Estimated by a model fitted to DFT

[estimated HSE06] HfSiO4 (space group I41/amd), C on O's site next to Ta on Si's site: binding energy of the pair in charge state 0 = 1.31 eV
[ML-predicted HSE06] hexagonal La2O3 (space group P-3m1), Ta on the La site paired with an extra, interstitial O atom (remark: shallow levels aren't counted): -3/-4 ionization level above the VBM = 5.3 eV
[ML-predicted HSE06] β-Ga2O3, single As atom replacing O in the first coordination shell of F on the O sublattice: binding energy for E_F pinned at mid-gap = -0.04 eV
[surrogate HSE06] InGaZnO4 (space group P2/m), complex of phosphorus substituting for indium and tin substituting for zinc, an ordered alloy (remark: shallow levels aren't counted): distance of the +4/+2 level below the conduction band = 0.83 eV
[surrogate HSE06] 2H-MoS2 (space group P63/mmc), S_Mo substitutional defect and a single Cr interstitial on neighbouring sites: binding energy when E_F lies at the valence band's top = 0.93 eV
[surrogate HSE06] alpha-Ge, interstitial Fe beside P at a Ge site: complex binding energy, P_Ge(+1) + Fe_i(+1) → P_Ge–Fe_i(+2) = -0.27 eV
[ML-HSE06] HfZrO4 (space group Pc), Ca on Hf's site next to interstitial Zr, an ordered alloy: energy gain upon Ca_Hf(-2) + Zr_i(+4) → Ca_Hf–Zr_i(+2) = 2.07 eV
[estimated r2SCAN] SiO2, interstitial Ba carrying total charge +2, α-quartz: diffusion barrier = 0.46 eV
[ML-estimated HSE06] 4H-SiC, Bi_Si substitution next to interstitial Li: neutral binding energy = 1.88 eV
[surrogate HSE06] m-HfO2, nearest-neighbor pair of an extra, interstitial N atom and a Li_i interstitial (remark: shallow levels aren't counted): (+3/+2) level measured from the valence band maximum = 1.79 eV
[ML-estimated r2SCAN] bixbyite Y2O3, interstitially diffusing Cl in the -1 charge state: migration enthalpy = 1.58 eV
[ML-estimated HSE06] SiGe, ordered as zinc blende (the real alloy is random), B_Ge-Na_i complex: binding energy (positive if they attract) (Fermi level at the valence band's top) = 0.29 eV
[ML-estimated HSE06] corundum (Al2O3), Fe on Al's site next to Zr on Al's site (remark: shallow levels aren't counted): location of ε(+1/0) above the valence band edge = 3.43 eV
[ML-HSE06] In0.5Ga0.5As, with In and Ga in alternate (001) planes (the real alloy is mostly random), Be on Ga's site next to Ni on In's site: reaction energy gain for Be_Ga(-1) + Ni_In(0) → Be_Ga–Ni_In(-1) = 0 eV
[ML-HSE06] wurtzite GaN (space group P63mc), Fe interstitial paired with a single Li atom replacing Ga at nearest-neighbour distance (remark: shallow levels aren't counted): ε(+2/+1) − E_V = 0.4 eV
[surrogate HSE06] h-BN (space group P63/mmc), 1NN complex of the Li_i defect with one F atom in place of a host N atom (remark: shallow levels aren't counted): +1/-1 ionization level above the VBM = 3.57 eV
[surrogate r2SCAN] TaC (space group Fm-3m), P migration by the vacancy mechanism, rock-salt, on C's site, paired with a vacancy of C: long-range migration barrier = 3.76 eV
[ML-estimated HSE06] cubic CdTe, nearest-neighbour configuration of B on the Cd sublattice and substitutional Cu on the Cd site: binding energy evaluated at the valence band's top = 0.13 eV
[surrogate HSE06] AlAs (space group F-43m), +3 state of interstitially diffusing P, zinc-blende: migration energy = 1.4 eV
[surrogate HSE06] zinc-blende InP, Al on In's site next to Ti on In's site: neutral binding energy = -0.03 eV
[estimated HSE06] tetragonal SrTiO3, B-on-Ti substitution in the first coordination shell of substitutional Ga on the Ti site (remark: shallow levels aren't counted): +1/0 level, VBM-referenced = 0.51 eV
[ML-HSE06] tungstenite (WS2) (space group P63/mmc), Nb on W's site next to Si on W's site: binding energy associated with Nb_W(-1) + Si_W(-2) → Nb_W–Si_W(-3) = -1.04 eV
[ML-predicted HSE06] diamond, N occupying one C site adjacent to Be at an interstitial site (remark: shallow levels aren't counted): +1/0 transition level relative to the CBM (downward) = 2.18 eV
[surrogate r2SCAN] cuprite Cu2O, Al_i in the +3 charge state: long-range migration barrier = 0.74 eV
[ML-HSE06] silicon, O on Si's site next to interstitial C (remark: shallow levels aren't counted): energy of the +1/0 transition above the valence band top = 0.26 eV
[surrogate HSE06] wurtzite BeO (space group P63mc), interstitial vanadium atom neighboring an interstitial Co atom: complex binding energy for Fermi level in the middle of the gap (> 0 is attractive) = 0.07 eV
[ML-predicted HSE06] zinc-blende ZnSe, nearest-neighbour pair of substitutional C on the Se site and one Te atom in place of a host Se atom: binding energy associated with C_Se(-1) + Te_Se(0) → C_Se–Te_Se(-1) = 0.39 eV
[estimated r2SCAN] ZrO2 (space group P21/c), +2 state of Cr_i, monoclinic: long-range migration barrier = 2.61 eV
[ML-HSE06] cubic Sc2O3, first-neighbour pair formed by the V_Sc defect and one Li atom in place of a host Sc atom: binding energy of the neutral pair = 1.59 eV
[ML-estimated HSE06] wurtzite AlN (space group P63mc), Cl occupying one N site and the C_Al substitutional defect on neighbouring sites (remark: shallow levels aren't counted): ε(-1/-2) referenced to the valence band edge = 4.75 eV
[ML-HSE06] zircon, ZrSiO4, single La atom replacing Zr and a single In atom replacing Si on neighbouring sites: binding energy (positive if they attract) (In_Si(-1) + La_Zr(-1) → In_Si–La_Zr(-2)) = -0.37 eV
[ML-predicted HSE06] wurtzite ZnO, C_O-V_O complex: binding energy (positive if they attract) (C_O(-1) + v_O(0) → C_O–v_O(-1)) = 0.32 eV